Estimates for ideal, clean interfaces

estimated r²SCAN+rVV10 gives I-42d AgInS2(110) on F-43m InP(110) a W_sep of 1.35 J/m2.